Surrogate-model predictions

## RuAl(110)/CoSi(110)
surrogate r2SCAN+rVV10 results
remark: this method has passed no lab check, and failed one on pairs that react
reversible work per unit area to separate the interface into two free surfaces: 3.79 J/m2

## P-3m1 Co2AlSi2(0001) on Fm-3m K2PdCl6(111)
surrogate r2SCAN+rVV10 results
remark: this method failed a lab check: work of separation
work per unit area to separate the interface into two free surfaces: 0.86 J/m2

## P6/mmm ScB2(10-11) on Cmcm ScSi(111)
surrogate r2SCAN+rVV10 results
work per unit area to separate the interface into two free surfaces: 2.77 J/m2

## body-centered tetragonal In(101) on cubic CeO₂(111)
surrogate r2SCAN+rVV10 results
remark: this method failed a lab check: work of separation
work per unit area to separate the interface into two free surfaces: 0.85 J/m2

## cubic HfRu(110) on rhombohedral RbLaO₂(10-14)
surrogate r2SCAN+rVV10 results
remark: this method failed a lab check: work of separation
work per unit area to separate the interface into two free surfaces: 0.98 J/m2

## P63/mmc Ti2GaC(0001) on F-43m GaP(110)
surrogate r2SCAN+rVV10 results
remark: this method failed a lab check: work of separation
work per unit area to separate the interface into two free surfaces: 3.4 J/m2

## α-Ta(110) on cubic LaMg₂(100)
surrogate r2SCAN+rVV10 results
work per unit area to separate the interface into two free surfaces: 2.54 J/m2

## cubic BaNbO₃(100) on rhombohedral Ni₃Se₂(01-12)
surrogate r2SCAN+rVV10 results
work per unit area to separate the interface into two free surfaces: 1.2 J/m2

## antiperovskite Ti₃AlC(110) on monoclinic As₂Se₃(010)
surrogate r2SCAN+rVV10 results
remark: this method failed a lab check: work of separation
work per unit area to separate the interface into two free surfaces: 3.39 J/m2

## K(110)/BeAl₂O₄(100)
surrogate r2SCAN+rVV10 results
remark: this method failed a lab check: a work of adhesion's change between two substrates
reversible work per unit area to separate the interface into two free surfaces: 1.03 J/m2

## cubic CoSi₂(110) on rhombohedral SrSn₂As₂(0001)
surrogate r2SCAN+rVV10 results
work per unit area to separate the interface into two free surfaces: 1.31 J/m2

## P4/nmm NdOBr(001) on Pnma CaSnO3(010)
surrogate r2SCAN+rVV10 results
work per unit area to separate the interface into two free surfaces: 0.46 J/m2

## tetragonal Mo₅Si₃(101) on face-centered cubic Ni(111)
surrogate r2SCAN+rVV10 results
work per unit area to separate the interface into two free surfaces: 4.31 J/m2

## AlB2-type YSi₂(10-11) on α-Al(110)
surrogate r2SCAN+rVV10 results
work per unit area to separate the interface into two free surfaces: 1.5 J/m2